Estimates, from a fitted model

For each compound: ML-estimated formation enthalpy [eV atom⁻¹]; ML-estimated compression modulus [GPa]; ML-estimated average volume per atom [Å³/atom]; ML-estimated Debye temperature [kelvins]; ML-estimated thermal conductivity [W m⁻¹ K⁻¹]
CsK3H29ClO16, -1.21 20.1 10.3 319 1.13
rubidium iron bromide RbFeBr4, -1.17 11.7 34 121 1.00
Ag2(N3)I, 0.35 26.5 21 142 0.66
hexagonal hafnium nitride Hf4N3 (P6/mmm, #191), -1.68 237 13.1 412 17.0
platinum selenide Pt3Se2, -0.25 138 18.2 235 18.4
calcium manganese rhodium oxide CaMn2Rh4O9, -1.58 179 11.3 406 4.71
MnSiNi2, -0.44 168 11.7 351 27.5
tetragonal PtIn3 intermetallic (I-42m, #121), -0.41 91 22 215 14.6
BrO4, 0.10 11.4 15.4 200 2.76
Te2Bi2O2, -0.76 63 23 165 3.07
Nd3Ga7 intermetallic, -0.69 70 22 311 15.0
rhenium boride Re8B11, -0.37 383 9.6 591 52
Li3Zn2GeBiO7, -1.88 82 11.9 394 1.71
KInH2CO5, -1.64 44.1 11.7 353 1.66
iron copper selenide Fe2Cu2Se5, -0.32 46.2 20 220 3.85
molybdenum arsenide Mo2As, -0.18 209 15.3 373 12.6
holmium beryllium oxide Ho2BeO4, -3.66 147 12.7 423 4.22
chromium hydride CrH5, 0.15 18.8 7.8 431 5.6
HfP2O7, -2.98 100 14.2 485 6.8
ZnSc4O7, -3.58 178 11.7 615 7.2
CdH2S2, -0.39 18.7 18.1 203 2.95
sodium palladium fluoride NaPdF3, -2.13 58 13.3 307 2.82
P0.4Mo0.6O2, -2.20 99 11.9 459 7.4
CaCo2 intermetallic, -0.04 92 16.1 317 19.8